Estimates, from a fitted model

For each compound: ML-estimated band gap [eV]; ML-estimated thermal conductivity κ [W/(m K)]; ML-estimated bulk modulus K [GPa]
CsPO3 is 7.29 1.5 23.6
P$_{0.4}$B$_{0.6}$ is 2.24 100 159
AgBe2InS4 is 2.94 2.2 78
Ca$_{0.22}$Ga$_{0.8}$Sb$_{0.78}$Te$_{0.2}$ is 0.60 2.5 50.0
B2Se3S12 (Pbcn) is 2.45 2.0 10.9
BiFe$_{0.88}$Ni$_{0.12}$O$_{3}$ is 2.25 2.7 97
Rb2V4SiO13 is 2.56 1.7 49.4
CuIn$_{0.96}$Co$_{0.04}$Te$_{2}$ is 1.01 3.6 42.4
Bi2P3BO12 is 4.48 1.8 66
TmCrTe0.09O2.91 is 2.79 3.3 195
V$_{2}$SeBr$_{2}$ is 1.86 3.0 31.9
Li2NiGe3S8 is 2.20 1.8 34.2
ZnAg$_{2}$SnTe$_{4}$ is 0.78 1.2 39.4
CaTaNS2 is 1.44 2.8 91
Ba0.6Ca0.4F2 is 10.53 3.0 62
Ca2Mn0.4Ni0.6WO6 is 2.38 2.4 152